Estimates from a network trained on simulations for possibly hypothetical materials:

Crystal; Theory; Remark; Hole barrier from the first layer into the second [eV]
Ge/AlAs0.9375Sb0.0625 on GaAs(110); ML-HSE06 with spin–orbit coupling; this method failed a lab check; 1.08
GaAs1−xPx (x = 0.125)/AlAs1−xPx (x = 0.4375) (substrate: Al0.125Ga0.875P(001)); ML-HSE06 with spin–orbit coupling; this method failed a lab check; 0.81